Estimates from a network trained on simulations for real and hypothetical materials (not first-principles results):

KGeN (P63mc) | ML-DFT-r2SCAN | shear modulus 43 GPa
barium potassium molybdenum fluoride (Ba$_{2}$KMoF$_{6}$) (Fm$\bar{3}$m, no. 225) | ML-r2SCAN+U | shear modulus 18 GPa
vanadium beryllium oxide (V$_{2}$Be$_{3}$O) (R$\bar{3}$m, no. 166) | ML-DFT-r2SCAN | shear modulus 173 GPa
Co$_{2}$La intermetallic (I4/mmm, no. 139) | ML-DFT-r2SCAN | shear modulus 23 GPa
Mg$_{6}$Hg$_{2}$PtAu$_{3}$ intermetallic (P$\bar{3}$m1, no. 164) | ML-DFT-r2SCAN | shear modulus 26 GPa
magnesium uranium titanium silicide (Mg$_{4}$U$_{3}$TiSi$_{8}$) (I4mm, no. 107) | ML-DFT-r2SCAN | shear modulus 56 GPa
MnAlBO5 (P2221) | ML-r2SCAN+U | shear modulus 136 GPa
TaZnGa$_{2}$ intermetallic (Cmmm, no. 65) | ML-DFT-r2SCAN | shear modulus 77 GPa
CuCrSeO$_{6}$ (P$\bar{3}$1c, no. 163) | ML-DFT-r2SCAN | shear modulus 81 GPa
C$_{12}$H$_{21}$ClN$_{2}$O (P$\bar{1}$, no. 2) | ML-DFT-r2SCAN | shear modulus 5 GPa
Cs$_{2}$Sr$_{3}$SnBr$_{4}$Cl$_{8}$ (I4mm, no. 107) | ML-r2SCAN+rVV10 | shear modulus 9 GPa
Ca$_{2}$ZnAsP (P2$_{1}$/m, no. 11) | ML-DFT-r2SCAN | shear modulus 30 GPa
Ti2RhCu (P4/mmm) | ML-DFT-r2SCAN | shear modulus 51 GPa
La2ZrIn8S14 (Cmmm) | ML-r2SCAN+rVV10 | shear modulus 24 GPa
CsSrRuIr3Si2Ge2 (Pmm2) | ML-DFT-r2SCAN | shear modulus 41 GPa
CaNi$_{2}$In intermetallic (Fm$\bar{3}$m, no. 225) | ML-DFT-r2SCAN | shear modulus 30 GPa